In2 Rh5 Zn4 (space group C2/m, monoclinic) / ML-DFT (r2SCAN) / optical reflectivity R at 450 nm 48.1 %
LiPd2 (space group C2/m) / ML-DFT (r2SCAN) / universal anisotropy index A^U 1.74
B1 Ca1 Co2 Rh1 (space group P4/mmm, tetragonal) / ML-DFT (r2SCAN) / Q_LSP (−ε′/ε″) at 633 nm 0.06
I4/mcm CuAl₂(110) covered by Cmcm ZrSi₂(010) / ML-r²SCAN+rVV10 / work function difference (ZrSi₂ minus CuAl₂) -0.19 eV